Values estimated by a neural network for possibly hypothetical materials.

P4/nmm WO3(001) on P63/mmc Li3P(0001) was studied in ML-r²SCAN+rVV10 with HSE06 band edges, where its valence-band edge of WO3 above that of Li3P equals -2.24 eV.
Within ML-r²SCAN+rVV10 with HSE06 band edges, zircon-type HfSiO4(100) covered by hexagonal AlN(10-10) is found to have a valence-band edge of AlN above that of HfSiO4 of 2.21 eV.
Ti8Fe4TePt3O24 [R-3] was studied in ML-HSE06, where its ion-clamped dielectric constant equals 6.63.
An isolated In solute atom in fcc Ag was studied in ML-r2SCAN, where its solution enthalpy referenced to the pure solute element equals -0.28 eV.